Machine-learning estimates, not calculations

Task: estimate the ML-predicted r2SCAN+rVV10 result for Fm-3m TaN(100) on P4/mmm CoPt(001).
Answer: ideal work of separation (W_sep) 3.82 J/m²

Q: What does ML-predicted r2SCAN+rVV10 give for a tetragonal Zr3Si(100)/CsCl-type TiTc(110) stack?
A: The ideal work of separation (W_sep) is 3.81 J/m².

Task: estimate the ML-predicted r2SCAN+rVV10 result for a rhombohedral HgIn(11-20)/tetragonal MnF2(100) stack (remark: this method failed a lab check: work of separation).
Answer: ideal work of separation (W_sep) 0.45 J/m²

Task: estimate the ML-predicted r2SCAN+rVV10 result for Au(111) on a MnP-structured NiSi(210) substrate (remark: this method has passed no lab check, and failed one on pairs that react).
Answer: separation work 2.55 J/m²

Q: What does ML-predicted r2SCAN+rVV10 give for a cubic YB6(110)/orthorhombic Hf3AlN(001) stack?
A: The ideal work of separation (W_sep) is 4.18 J/m².

Q: What does ML-predicted r2SCAN+rVV10 give for a cubic BaZrO3(110)/cubic C(110) stack?
A: The ideal work of separation (W_sep) is 1.94 J/m².

Q: What does ML-predicted r2SCAN+rVV10 give for P-62m Pt2Ge(10-10) on F-43m GaN(110) (remark: this method failed a lab check: work of separation)?
A: The ideal work of separation (W_sep) is 2.16 J/m².

Task: estimate the ML-predicted r2SCAN+rVV10 result for P21/c MoO2(010) on R-3m AgScO2(0001) (remark: this method failed a lab check: work of separation).
Answer: ideal work of separation (W_sep) 1.02 J/m²